Q: What does ML-HSE06+SOC give for the junction between GeSn (Sn content 12.5%) and Al0.4375Ga0.5625As0.4375P0.5625 on a (001) Si substrate (remark: this method failed a lab check)?
A: The VBM of Ge0.875Sn0.125 relative to Al0.4375Ga0.5625As0.4375P0.5625 is 1.45 eV.

Q: What does ML-HSE06+SOC give for the junction between Si0.78125Ge0.09375Sn0.125 and SiGe (Ge content 3.125%) on a (001) Si0.75Ge0.25 substrate (remark: this method failed a lab check)?
A: The VBM of Si0.78125Ge0.09375Sn0.125 relative to Si0.96875Ge0.03125 is 0.44 eV.

Task: estimate the ML-HSE06+SOC result for the junction between In0.3125Ga0.6875As0.25P0.75 and AlGaAs (Al content 50%) on a (001) GaAs substrate (remark: this method failed a lab check).
Answer: VBM of In0.3125Ga0.6875As0.25P0.75 relative to Al0.5Ga0.5As -0.02 eV

Q: What does ML-HSE06+SOC give for the junction between In0.6875Ga0.3125As0.8125Sb0.1875 and InP on a (001) In0.25Al0.75As substrate (remark: this method failed a lab check)?
A: The VBM of In0.6875Ga0.3125As0.8125Sb0.1875 relative to InP is 0.80 eV.

Q: What does ML-HSE06+SOC give for the junction between In0.75Al0.1875Ga0.0625As and In0.0625Al0.9375As0.5625Sb0.4375 on a (001) GaSb substrate (remark: this method failed a lab check)?
A: The VBM of In0.75Al0.1875Ga0.0625As relative to In0.0625Al0.9375As0.5625Sb0.4375 is -0.05 eV.

Q: What does ML-HSE06+SOC give for the junction between InGaAs (In content 25%) and InAlAs (In content 62.5%) on a (001) GaAs substrate (remark: this method failed a lab check)?
A: The VBM of In0.25Ga0.75As relative to In0.625Al0.375As is 0.08 eV.

Q: What does ML-HSE06+SOC give for the junction between GaSb and Al0.0625Ga0.9375As0.0625Sb0.9375 on a (001) In0.3125Ga0.6875Sb substrate (remark: this method failed a lab check)?
A: The VBM of GaSb relative to Al0.0625Ga0.9375As0.0625Sb0.9375 is 0.02 eV.

Task: estimate the ML-HSE06+SOC result for the junction between InAlSb (In content 6.25%) and GaAsSb (Sb content 62.5%) on a (001) In0.875Al0.125As substrate (remark: this method failed a lab check).
Answer: VBM of In0.0625Al0.9375Sb relative to GaAs0.375Sb0.625 -0.20 eV

Task: estimate the ML-HSE06+SOC result for the junction between In0.125Al0.625Ga0.25As0.25Sb0.75 and In0.0625Al0.5625Ga0.375Sb on a (001) In0.8125Al0.1875As substrate (remark: this method failed a lab check).
Answer: VBM of In0.125Al0.625Ga0.25As0.25Sb0.75 relative to In0.0625Al0.5625Ga0.375Sb -0.22 eV

Task: estimate the ML-HSE06+SOC result for the junction between InAs and In0.625Ga0.375As0.9375P0.0625 on a (110) InP substrate (remark: this method failed a lab check).
Answer: VBM of InAs relative to In0.625Ga0.375As0.9375P0.0625 0.19 eV

Task: estimate the ML-HSE06+SOC result for the junction between GaAsP (P content 37.5%) and CdSe on a (001) ZnSe substrate (remark: this method failed a lab check).
Answer: VBM of GaAs0.625P0.375 relative to CdSe 0.47 eV

Task: estimate the ML-HSE06+SOC result for the junction between CdSTe (Te content 62.5%) and CdMgTe (Cd content 87.5%) on a (001) CdTe substrate (remark: this method failed a lab check).
Answer: VBM of CdS0.375Te0.625 relative to Cd0.875Mg0.125Te -0.04 eV

Task: estimate the ML-HSE06+SOC result for the junction between In0.3125Ga0.6875As0.75P0.25 and GaPSb (Sb content 93.75%) on a (001) GaAs substrate (remark: this method failed a lab check).
Answer: VBM of In0.3125Ga0.6875As0.75P0.25 relative to GaP0.0625Sb0.9375 -1.06 eV

Task: estimate the ML-HSE06+SOC result for the junction between InGaAs (In content 93.75%) and In0.125Al0.4375Ga0.4375Sb on a (001) InAs substrate (remark: this method failed a lab check).
Answer: VBM of In0.9375Ga0.0625As relative to In0.125Al0.4375Ga0.4375Sb -0.49 eV

Q: What does ML-HSE06+SOC give for the junction between AlAsP (P content 43.75%) and In0.125Ga0.875As0.5P0.5 on a (110) GaAs substrate (remark: this method failed a lab check)?
A: The VBM of AlAs0.5625P0.4375 relative to In0.125Ga0.875As0.5P0.5 is -0.53 eV.

Q: What does ML-HSE06+SOC give for the junction between InGaAs (In content 81.25%) and InAlAs (In content 68.75%) on a (001) GaAs substrate (remark: this method failed a lab check)?
A: The VBM of In0.8125Ga0.1875As relative to In0.6875Al0.3125As is 0.20 eV.

Task: estimate the ML-HSE06+SOC result for GaP0.375Sb0.625/In0.625Al0.375As on InP(001) (remark: this method failed a lab check).
Answer: VBM of GaP0.375Sb0.625 relative to In0.625Al0.375As 0.57 eV

Task: estimate the ML-HSE06+SOC result for the junction between ZnSeTe (Te content 31.25%) and AlGaAs (Al content 62.5%) on a (001) CdS substrate (remark: this method failed a lab check).
Answer: VBM of ZnSe0.6875Te0.3125 relative to Al0.625Ga0.375As -0.27 eV

Task: estimate the ML-HSE06+SOC result for the junction between GaAs and GaAsP (P content 68.75%) on a (110) GaAs0.5P0.5 substrate (remark: this method failed a lab check).
Answer: VBM of GaAs relative to GaAs0.3125P0.6875 0.44 eV

Q: What does ML-HSE06+SOC give for In0.4375Ga0.5625P/AlAs0.25P0.75 on GaAs(001) (remark: this method failed a lab check)?
A: The VBM of In0.4375Ga0.5625P relative to AlAs0.25P0.75 is 0.33 eV.

Task: estimate the ML-HSE06+SOC result for In0.6875Al0.3125As0.0625Sb0.9375/In0.8125Al0.1875As on GaSb(001) (remark: this method failed a lab check).
Answer: VBM of In0.6875Al0.3125As0.0625Sb0.9375 relative to In0.8125Al0.1875As 0.69 eV

Task: estimate the ML-HSE06+SOC result for In0.8125Ga0.1875As0.875Sb0.125/In0.6875Al0.125Ga0.1875As0.5P0.5 on InP(001) (remark: this method failed a lab check).
Answer: VBM of In0.8125Ga0.1875As0.875Sb0.125 relative to In0.6875Al0.125Ga0.1875As0.5P0.5 0.52 eV

Q: What does ML-HSE06+SOC give for the junction between GaAsSb (Sb content 75%) and Zn0.375Cd0.1875Mg0.4375S0.375Se0.625 on a (001) InP substrate (remark: this method failed a lab check)?
A: The VBM of GaAs0.25Sb0.75 relative to Zn0.375Cd0.1875Mg0.4375S0.375Se0.625 is 2.00 eV.

Task: estimate the ML-HSE06+SOC result for the junction between In0.1875Al0.375Ga0.4375As and ZnCdSe (Zn content 93.75%) on a (001) In0.5Ga0.5P substrate (remark: this method failed a lab check).
Answer: VBM of In0.1875Al0.375Ga0.4375As relative to Zn0.9375Cd0.0625Se 0.78 eV